Estimates, from a fitted model

ML-estimated Debye temperature Θ_D [K]
Ni0.917Y0.083 is 418
Co0.29Fe1.71CrGa is 410
Pr3Co0.48Ni5.52Sb5 is 270
LaAl2Mn2 is 334
GeNiO6Sr3 [R-3c] is 417
S0.1Se0.9O2 is 238
Zn3(TeS3)3H2S is 223
LiGdZnTe3 is 188